| compound | space group | case | functional | isotopically pure average lattice thermal conductivity at 300 K (r2SCAN, BTE) [W m⁻¹ K⁻¹] |
|---|---|---|---|---|
| triclinic HgVCs5Te5 | P-1 | temperature: 300 | ML-r²SCAN+rVV10 | 0.240 |
| monoclinic NiCu2AlScGeS7 | Cm | temperature: 300 | ML-r²SCAN+rVV10 | 4.4 |
| rhombohedral RaSc2O11As2 | R-3c | - | ML-r2SCAN meta-GGA | 1.53 |
| orthorhombic La2MgS4 | Cmcm | temperature: 300 | ML-r2SCAN meta-GGA | 1.94 |